Neural-network predictions for materials that may not exist (not calculations):

Within ML-r2SCAN+rVV10, the (02$\bar{2}$1) facet of CdHgK$_{4}$Te$_{2}$ in R$\bar{3}$m is found to have a surface formation energy of 0.31 J/m^2.